Estimates, from a fitted model

Columns: ML-estimated elastic constant C12 [GPa]; ML-estimated melting point [K]
B2NNi2Tb 150, 1907
FeBPt₂O₇ 141, 1375
Li₀.₇₈Ni₀.₆Co₀.₄O₂ 76, 1304
Fe0.8Mn0.2 111, 1577
Sr₃Dy₂Br₂O₅ 58, 1996
Fe₀.₉₉Ni₀.₀₁ 134, 1749
tetragonal Hg₀.₆Ag₀.₄Br (space group I4/mmm) 17.7, 510
Mo₀.₇₂Ta₀.₂₈S₂ 60, 1515
Na₃Fe₂N₃ 36.5, 1133
Fe₀.₆Ba₀.₄F₂ 46.3, 1228
In3Sb5Al2 35.1, 922
iridium diboride (IrB₂) 197, 1765
Ba₃Zn₂Si₁₃O₃₁ 68, 1627
Sr₂PF 25.7, 1744
Ag₀.₇₅Na₀.₂₅F 48.8, 754
Sr₄H₂WO₈ 49.0, 1549
Sr₀.₁₇Y₁.₈₃AgO₄ 113, 1823
MgAsF₇ 11.8, 622
ErPSe₄ 17.2, 1191
Ta₀.₆Fe₀.₄ 140, 2060
Mo5SiSb2 (space group I4/mcm) 136, 1962
In₀.₅₂₁₂Ga₁.₅₆₃₇S₃ 21.5, 1294
O1.01Os0.29V0.71 170, 2078
AlRe₃Sb₈ 69, 1397